A fitted model's guesses for materials that may not exist (not first-principles results).

Sr2ZnO3 [Pnma], (011) surface | ML-RPBE | DFT-RPBE adsorption energy E_ads of H: 0.3 eV
AcAl₂K₅MoO₁₀(0 1 0) [P2₁/c] | ML-RPBE | DFT-RPBE adsorption energy E_ads of C: 4.2 eV
N₆Ti₅Zr(1 3 1) [C2/m] | ML-BEEF-vdW, on RPBE's structures | E_ads(H) from BEEF-vdW: 0.0 eV
IrNTa₃(1 1 3) [Cmcm] | an ML model of the study of adsorption in HSE06+D4 (starting from r2SCAN's structures) | ΔE_N* (HSE06+D4): -2.5 eV
Al₃Co₄Fe(1 0 2) [P4/mmm] | ML-RPBE | DFT-RPBE adsorption energy E_ads of N: -0.6 eV
LaNi₂Te₄(1 1 0) [P4₂/mnm] | ML-RPBE | DFT-RPBE adsorption energy E_ads of H: 0.1 eV
Mg2VHg [Fm-3m], (110) surface | an ML model of the study of adsorption in HSE06+D4 (starting from r2SCAN's structures) | ΔE_O* (HSE06+D4): -2.1 eV
BFeHf(11-21) [P-62m] | ML-DFT (r2SCAN) | S adsorption energy (r2SCAN): -3.5 eV
Rh4SnBi [Pmn21], (010) surface | ML-RPBE | DFT-RPBE adsorption energy E_ads of H: -0.4 eV
AgPd₄Sb₃Sr₂(2 1 0) [P-4m2] | ML-DFT (r2SCAN) | CO adsorption energy using the regularized-restored SCAN (r²SCAN) functional: -1.1 eV
Br₆HgTl₄(2 1 0) [P4/mnc] | an ML model of the study of adsorption in HSE06+D4 (starting from r2SCAN's structures) | ΔE_H* (HSE06+D4): 0.9 eV
IN₄NaSi₂Sn₂(0 0 1) [Imm2] | ML-DFT (r2SCAN) | N adsorption energy (r2SCAN): 2.0 eV
BaTiAs2 [C2/c], (20-1) surface | ML-RPBE | CH₃ adsorption energy (RPBE): 1.1 eV
Mo2As [I4/mcm], (110) surface | ML-DFT (r2SCAN) | H adsorption energy (r2SCAN): -0.7 eV
Mn16Co7Ru7WC [P4/mmm], (001) surface | ML-DFT (r2SCAN) | N adsorption energy (r2SCAN): -1.6 eV
BeGe₂Y₂Zn₄(0 0 1) [I4/mmm] | ML-RPBE | DFT-RPBE adsorption energy E_ads of O: -1.0 eV
N₄ScTi₃(2 0 1) [Cmmm] | an ML model of the study of adsorption in HSE06+D4 (starting from r2SCAN's structures) | ΔE_H* (HSE06+D4): 0.1 eV
Co₂Cu₂La(1 1 0) [I4/mmm] | ML-DFT (r2SCAN) | OOH adsorption energy using the regularized-restored SCAN (r²SCAN) functional: 1.9 eV
Ni₁₀P₃Sn(0001) [P-3m1] | an ML model of the study of adsorption in HSE06+D4 (starting from r2SCAN+rVV10's structures) | energy of adsorption of CO from the D4-corrected HSE06 hybrid functional: -1.8 eV
Ce₁₅S₂₄Te₁₆U₁₀(0 0 1) [C2/m] | ML-DFT (r2SCAN) | H adsorption energy (r2SCAN): -0.1 eV
Be₃Cu₉Hg₄S₂₀Sn₄(0 0 1) [I-4] | ML-RPBE | OH adsorption energy (RPBE): 0.7 eV
Ca₂Cu₆La(11-21) [P6/mmm] | an ML model of the study of adsorption in HSE06 (starting from r2SCAN's structures) | sulfur adsorption energy calculated with the HSE06 hybrid functional: -2.5 eV
La4Ni3MnAu4 [P-4m2], (001) surface | ML-RPBE | DFT-RPBE adsorption energy E_ads of H: -0.3 eV
GdH₆Ir(11-20) [R-3m] | ML-RPBE | DFT-RPBE adsorption energy E_ads of N: 1.6 eV